Estimated by a model fitted to DFT

estimated r²SCAN predicts that diffusion of the S_P-Vac_P complex in InP (q = -2) has a migration barrier of 2.4 eV.
ML-estimated HSE06 gives La migration by the interstitial mechanism in AlAs (F-43m) (zinc-blende, charge +1) a migration barrier of 1.65 eV.
ML-HSE06 gives a pair made of zinc on a lattice site and palladium on a lattice site (ZnSi–PdSi) in Si (remark: shallow levels aren't counted) an Ec − ε(0/-1) of 0.21 eV.
ML-HSE06 gives a pair made of an oxygen interstitial and sodium substituting for zirconium (O_i–Na_Zr) in baddeleyite (ZrO2) a pair binding energy (energy cost of separating the pair) for Fermi level at the host's own trapped hole's level of 0.58 eV.
estimated HSE06 predicts that a pair made of the lithium interstitial and carbon on the silicon site (Li_i–C_Si) in beta-SiC has a pair binding energy (energy cost of separating the pair) for Fermi level at the valence band maximum of 0.37 eV.
surrogate r²SCAN gives Ta migration by the interstitial mechanism in TiO2 (P42/mnm) (rutile, charge +5) a migration barrier of 1.32 eV.
ML-estimated r²SCAN gives interstitial vanadium diffusion in cubic ZnS (F-43m) (zinc-blende, q = +3) a migration barrier of 1.3 eV.
ML-estimated HSE06 predicts that Sb_i migration in cubic Sc2O3 (Ia-3) (bixbyite, q = +3) has a migration barrier of 1.78 eV.
estimated HSE06 predicts that a pair made of nitrogen substituting for oxygen and carbon substituting for silicon (NO–CSi) in zircon-type HfSiO4 (remark: shallow levels aren't counted) has an ε(+1/0) − Ev of 2.27 eV.
estimated HSE06 predicts that a pair made of tin substituting for aluminum and hafnium substituting for aluminum (SnAl–HfAl) in AlN has a pair binding energy (energy cost of separating the pair) for neutral pair from neutral constituents of 1.74 eV.
ML-estimated HSE06 predicts that Cl on F's site next to interstitial vanadium (V, which isn't a vacancy) in CaF2 (Fm-3m) has a pair binding energy (energy cost of separating the pair) for Cl_F^{0} + vanadium_i^{+2} ⇌ (Cl_F–vanadium_i)^{+2} of 0.31 eV.
surrogate HSE06 predicts that a pair made of fluorine substituting for selenium and silver substituting for tungsten (FSe–AgW) in 2H-WSe2 has a pair binding energy (energy cost of separating the pair) for Ag_W^{-2} + F_Se^{0} ⇌ (Ag_W–F_Se)^{-2} of 1.9 eV.
ML-HSE06 predicts that Ag on Ce's site next to Se on O's site in cubic CeO2 has a pair binding energy (energy cost of separating the pair) for Ag_Ce^{-1} + Se_O^{0} ⇌ (Ag_Ce–Se_O)^{-1} of 2.21 eV.
ML-predicted HSE06 gives a pair made of tellurium substituting for oxygen and germanium substituting for yttrium (TeO–GeY) in cubic Y2O3 (Ia-3) a pair binding energy (energy cost of separating the pair) for neutral pair from neutral constituents of 1.46 eV.
ML-predicted HSE06 gives a pair made of tungsten substituting for germanium and aluminum substituting for germanium (WGe–AlGe) in rutile GeO2 a pair binding energy (energy cost of separating the pair) for Al_Ge^{-1} + W_Ge^{+1} ⇌ (Al_Ge–W_Ge)^{0} of 0.49 eV.
ML-predicted HSE06 predicts that As migration by the interstitial mechanism in HfO2 (Pca21) (polar orthorhombic, charge +1) has a migration barrier of 1.57 eV.
ML-estimated HSE06 gives Ca on Al's site next to Sn on Al's site in α-Al2O3 (R-3c) a pair binding energy (energy cost of separating the pair) for Ca_Al^{-1} + Sn_Al^{-1} ⇌ (Ca_Al–Sn_Al)^{-2} of -0.17 eV.
ML-HSE06 gives S on O's site next to interstitial F in bixbyite In2O3 (Ia-3) (remark: shallow levels aren't counted) an ε(+3/+1) − Ev of 1.04 eV.
estimated HSE06 gives a pair made of the manganese interstitial and an indium vacancy defect (Mn_i–Vac_In) in monoclinic InGaZnO4 (P2/m) (ordered alloy structure) (remark: shallow levels aren't counted) an ε(+1/0) − Ev of 1.21 eV.
ML-predicted HSE06 predicts that a pair made of the potassium interstitial and a gallium interstitial (K_i–Ga_i) in GaAs has a pair binding energy (energy cost of separating the pair) for Ga_i^{+1} + K_i^{+1} ⇌ (Ga_i–K_i)^{+2} of -0.07 eV.
ML-estimated HSE06 gives a pair made of tin on a lattice site and scandium on a lattice site (SnC–ScC) in cubic C (Fd-3m) (remark: shallow levels aren't counted) an Ec − ε(+1/0) of 2.01 eV.
surrogate r²SCAN gives In_i migration in hexagonal WS2 (P6_3/mmc) (bulk 2H, q = +1) a migration barrier of 1.32 eV.
estimated HSE06 predicts that a pair made of magnesium substituting for gallium and boron substituting for gallium (MgGa–BGa) in β-Ga2O3 has a pair binding energy (energy cost of separating the pair) for neutral pair from neutral constituents of 0.54 eV.
ML-predicted r²SCAN gives N migration by the interstitial mechanism in BAs (F-43m) (zinc-blende, charge 0) a migration barrier of 1.5 eV.